According to ML-r2SCAN, Mn₄GeP [Pnma] has a spin polarization at the Fermi level of -7 %.
At the ML-r2SCAN level, Ca2CuSn3 [Cm] shows a reflectivity for light of wavelength 650 nm of 56.4 %.